Estimates, from a fitted model

Columns: ML-estimated enthalpy of formation from the elements [eV/atom]; ML-estimated melting point T_m [K]; ML-estimated thermal conductivity κ [W/(m K)]
Li$_6$Tb$_4$O$_9$: -3.0, 1871, 2.90
Na$_3$MoN$_3$: -0.47, 1033, 4.07
YbSCl: -2.4, 1403, 2.32
Y$_2$Sc$_3$Ni$_7$: -0.49, 1381, 19.5
Ti3Bi4Se12: -0.73, 1111, 0.83
Tl$_2$Sn$_2$O$_7$: -1.4, 1492, 3.45
SiK$_2$Cl$_6$: -1.8, 703, 0.93
Li$_3$Ca$_5$: -0.04, 676, 60
Sc$_2$Ir$_2$O$_7$: -2.3, 1887, 6.7
NdSIO$_4$: -2.3, 1136, 2.00
Ni$_{0.7}$Pt$_{0.3}$O: -1.1, 1820, 17.1
Ir$_{0.06}$Cr$_{0.94}$O$_2$: -2.0, 1836, 11.3
PSn$_3$: -0.12, 622, 16.5
Gd$_2$InAgTeO$_4$: -2.4, 1777, 1.67
Be$_2$IrO$_4$: -2.1, 1775, 13.4
Pr$_4$DyCoO$_9$: -3.3, 2116, 1.58
Pd$_2$C: 0.10, 1423, 26.2
Zr3Sc6Al2O2: -1.3, 1768, 5.2
K$_2$PbBr$_6$: -1.3, 700, 0.478
LiZnF$_3$ [Pnma, #62]: -2.9, 1003, 3.08
MgAu$_2$ [Fd$\bar{3}$m, #227]: -0.43, 1294, 102
ScTe2 [P6/mmm]: -1.1, 1575, 13.5
LiMnN: -0.58, 1392, 9.1
Mn$_2$Ru$_2$O$_2$: -1.1, 1709, 10.7